Neural-network predictions for known or invented materials.

compound  functional  remark  effective work function of the metal on the dielectric [eV]
largely disordered Zr₃Os on a-Al₂O₃  ML-r²SCAN  a learned potential made the glass; this method failed a lab check  3.62
Al₃Be on a-SiO₂  ML-r²SCAN  a learned potential made the glass; this method failed a lab check  3.84
crystalline Re3Zn on amorphous Al2O3 with 7 O/nm² between them  ML-r²SCAN  a learned potential made the glass; this method failed a lab check  5.48
W₃Ca on a-ZrO₂  ML-r²SCAN  a learned potential made the glass; this method failed a lab check  3.54
NbBa on a-Al₂O₃, with 4.5 interfacial O atoms per nm²  ML-r²SCAN  a learned potential made the glass; this method failed a lab check  3.05
largely disordered SrTa on a-Al₂O₃, with 2 interfacial O atoms per nm²  ML-r²SCAN  a learned potential made the glass; this method failed a lab check  3.08
Ti₃V on a-HfSiO₄  ML-r²SCAN  a learned potential made the glass; this method failed a lab check  3.98
crystalline Mo₃HfC₄ on a-Al₂O₃, with 7 interfacial O atoms per nm²  ML-r²SCAN  a learned potential made the glass; this method failed a lab check  4.67
crystalline V3Hf on amorphous Al2O3 with 4.5 O/nm² between them  ML-r²SCAN  a learned potential made the glass; this method failed a lab check  3.55
AlCo on a-ZrO₂  ML-r²SCAN  a learned potential made the glass; this method failed a lab check  3.88
largely disordered MoTl on amorphous HfO2 with 7 O/nm² between them  ML-r²SCAN  a learned potential made the glass; this method failed a lab check  4.78
Al₃Os on a-ZrO₂  ML-r²SCAN  a learned potential made the glass; this method failed a lab check  3.66
crystalline NbYC2 on amorphous Al2O3 with 2 O/nm² between them  ML-r²SCAN  a learned potential made the glass; this method failed a lab check  3.49
crystalline Nb3Ti on amorphous HfSiO4  ML-r²SCAN  a learned potential made the glass; this method failed a lab check  4.03
MgZn on a-ZrO₂  ML-r²SCAN  a learned potential made the glass; this method failed a lab check  3.53
crystalline MoScC₂ on a-ZrO₂  ML-r²SCAN  a learned potential made the glass; this method failed a lab check  4.02
CrIr on amorphous ZrO2  ML-r²SCAN  a learned potential made the glass; this method failed a lab check  4.44
crystalline YTiN2 on amorphous HfO2  ML-r²SCAN  a learned potential made the glass; this method failed a lab check  3.45
SiIn on a-Al₂O₃, with 7 interfacial O atoms per nm²  ML-r²SCAN  a learned potential made the glass; this method failed a lab check  4.56
crystalline HfTa on a-ZrO₂, with 4.5 interfacial O atoms per nm²  ML-r²SCAN  a learned potential made the glass; this method failed a lab check  3.61
crystalline SbNbC₂ on a-Al₂O₃, with 7 interfacial O atoms per nm²  ML-r²SCAN  a learned potential made the glass; this method failed a lab check  4.72
largely disordered IrSc on a-HfSiO₄  ML-r²SCAN  a learned potential made the glass; this method failed a lab check  3.89
largely disordered ZnW on a-ZrO₂, with 7 interfacial O atoms per nm²  ML-r²SCAN  a learned potential made the glass; this method failed a lab check  4.45
largely disordered IrV on a-Al₂O₃, with 4.5 interfacial O atoms per nm²  ML-r²SCAN  a learned potential made the glass; this method failed a lab check  4.87